A fitted model's guesses for real and hypothetical materials

| formula | space group | theory | energy of the lowest-lying plasmon [eV] |
|---|---|---|---|
| La$_{2}$TaSi$_{3}$SnIr$_{8}$Pt$_{4}$ | P$\bar{4}$m2, tetragonal | ML-r²SCAN | 17.2 |
| Pt$_{3}$IrY$_{8}$Te$_{4}$ | R$\bar{3}$m, rhombohedral | ML-r2SCAN+rVV10 | 14.0 |